cubic Lu3BiS6 (Ia-3), V_S^0 center, S-rich; ML-r²SCAN+rVV10; defect formation energy: 3.16 eV
La3TbB4Te3O9 (Pc); ML-DFT-r2SCAN; mean electron mass: 2.33 m_e
tetragonal Ba5FeSb4 (I4/m); ML-r²SCAN+rVV10; bulk modulus: 31.4 GPa
β-wolfram, dilute La solute; ML-DFT-r2SCAN; heat of solution from its element: 5.23 eV